Estimates from a network trained on simulations for possibly hypothetical materials (not first-principles results)

Q: What does ML-r²SCAN+rVV10 give for ilmenite-type CaSnO₃(011̄2)/Ba₂PdF₆(100) (remark: this method failed a lab check)?
A: The interfacial work of separation is 1.13 J m-2.

Q: What does ML-r²SCAN+rVV10 give for WSe₂(0001)/t-HfO₂(001) (remark: this method failed a lab check)?
A: The interfacial work of separation is 0.32 J m-2.

Task: estimate the ML-r2SCAN meta-GGA result for LiRbIn₂S₄ (I4̄).
Answer: E_form -1.12 eV per atom

Q: What does ML-r²SCAN+rVV10 give for Zr₃In₄Sn₆Pd₃ (P1̄)?
A: The incompressibility is 92 GPa.

Q: What does ML-r²SCAN+rVV10 give for the (100) surface of C₁₂H₁₆N₂ (P2₁/c)?
A: The surface energy γ is 0.10 J m-2.

Q: What does ML-HSE06 hybrid DFT give for Na4NiPdN12 (P4/mmm)?
A: The high-frequency dielectric constant is 3.48.

Task: estimate the ML-r2SCAN meta-GGA result for Sc₅NSe₄ (I4/m).
Answer: shear modulus G 54 GPa

Task: estimate the ML-r²SCAN with HSE06's shift result for amorphous Si₁₉.₄W₁₃O₄₇.₃N₂₀.₃ (remark: a learned potential made the glass; this method failed a lab check).
Answer: estimated Tauc optical gap 3.55 eV

Task: estimate the ML-r²SCAN+rVV10 result for Sr₈Sb₄SeS (I4̄).
Answer: incompressibility 35.8 GPa

Task: estimate the ML-r2SCAN meta-GGA result for CuAl/InP(001).
Answer: interfacial energy σ 0.87 J m-2

Q: What does ML-r2SCAN meta-GGA give for SrAgTeF (P4/nmm)?
A: The static relative permittivity is 13.8.

Task: estimate the ML-r2SCAN meta-GGA result for Th₈Mn₅Ga₇Cu₃₅Ag (Pnma).
Answer: E_form -0.22 eV per atom

Task: estimate the ML-r2SCAN meta-GGA result for BaNdInO₄ (P2₁/c).
Answer: static relative permittivity 21.4

Task: estimate the ML-r²SCAN+rVV10 result for FrRb2I3 (P-3m1).
Answer: hole effective mass mh* 2.98 m0

Task: estimate the ML-r2SCAN meta-GGA result for the (10-1) surface of AgP3O8 (C2/m).
Answer: surface energy γ 0.43 J m-2

Q: What does ML-r2SCAN meta-GGA give for Tl2O3 (P42/mmc)?
A: The estimated bandgap energy is 0.00 eV.